{"formula": "ordered GaSb0.5P0.5", "sg": "I-42d, No. 122", "case": "300 K", "xc": "ML-r²SCAN+rVV10", "κ_lat without phonon-isotope scattering [W m-1 K-1]": 29.2}